Every entry in this file is a machine-learned estimate of what the listed functional would return, not a calculated or measured result. Some random noise has been added.

In the ML-predicted r2SCAN description of an interstitial W atom at the PtGa2/Si(111) interface (remark: an idealized interface), the solute segregation energy (energy with the dopant at its preferred interface site less that with it in the semiconductor) is -2.6 eV.
Result for a defect pair in cubic BN with an extra H atom between lattice sites next to a single O interstitial (remark: all defects neutral), ML-predicted HSE06 level, pair binding energy: 4.8 eV.
Here the pairing energy (isolated neutral defects minus neutral pair, positive if bound) for Nb occupying one Si site directly beside one Na atom in an interstitial position in Si (Fd-3m) is given by ML-predicted HSE06 as 1.7 eV.
Density functional theory with ML-predicted r2SCAN+rVV10 puts the work of separation (relaxed separated slabs minus the joined interface, per unit area, with the impurity on its preferred side) for the V(110)/rutile-type TiO2(100) interface with 6.2e14 atoms/cm² of S (remark: this method failed a lab check: a work of adhesion's change between two substrates) at 0.8 J/m2.
According to ML-predicted HSE06, the binding energy (neutral pair relative to its separate neutral parts, positive if bound) for an adsorbed Cr atom adjacent to an added Co atom on top of the layer in monolayer WSe2 equals 1.6 eV.
The predicted relaxed adhesion energy (work per area to split the interface, minimized over which surface keeps the impurity) for Fe(110) on WO3(001) (monoclinic tungsten trioxide structure) with B at 9.2 atoms per nm² between them (remark: this method failed a lab check: a work of adhesion's change between two substrates), using ML-predicted r2SCAN+rVV10, is 1.3 J/m².
With the ML-predicted r2SCAN+rVV10 functional, the relaxed film-substrate work of separation for Sn(100)/MoSi-ended A15-type Mo3Si(001) with 9.5 atoms of B per square nanometre between film and substrate (remark: this method has passed no lab check, and failed one on pairs that react) works out to 1.15 J/m2.
Method: ML-predicted HSE06; property: binding energy (energy released when two neutral defects form a neutral pair); structure: the Sb_Te substitutional defect and C occupying one Te site on neighbouring sites in ZnTe (F-43m); value: about 0.4 eV.
The table lists the ML-predicted r2SCAN relaxed adhesion energy (work per area to split the interface, minimized over which surface keeps the impurity) for the Tl(0001)/NbB(111) (CrB structure) boundary decorated with Cl at a coverage of 0.88 ML (remark: not checked against measurements) as 0.3 J/m2.
